# Output of a DFT surrogate for possibly hypothetical materials

| Crystal | Space group | Theory | Result |
|---|---|---|---|
| SrCa8 | I4/mmm | ML-r2SCAN meta-GGA | plasma energy ħω_p 3.68 eV |
| La4Bi2N | R3m | ML-r2SCAN meta-GGA | r2SCAN plasma frequency 1.62 eV |